Surrogate-model predictions for real and hypothetical materials.

ML-r²SCAN run on CoMnRh2 (#140) finished: direction-averaged coefficient of linear thermal expansion (CLTE) at room temperature = 11.4 ×10⁻⁶ K⁻¹